Task: estimate the ML-r2SCAN+rVV10 with HSE06 band edges result for the cubic ZnAl₂O₄ (110)/BaTl₂P₄ (111) (Fddd) heterojunction.
Answer: band offset VBM(ZnAl₂O₄) − VBM(BaTl₂P₄) -3.7 eV

Q: What does ML-DFT-r2SCAN give for orthorhombic ZnHg₃Se₃S [Pmn2₁, No. 31]?
A: The K0 is 55 GPa.

Task: estimate the ML-DFT-r2SCAN result for the (100) face of cubic ordered In₀.₇₅Al₁.₂₅O₃ [Ia-3d, No. 230].
Answer: ionization potential 6.5 eV

Q: What does ML-HSE06+SOC give for the InGaAs (62.5% In)/InAlAs (31.25% In) interface (substrate: InP(001)) (remark: this method failed a lab check)?
A: The band offset VBM(In₀.₆₂₅Ga₀.₃₇₅As) − VBM(In₀.₃₁₂₅Al₀.₆₈₇₅As) is 0.3 eV.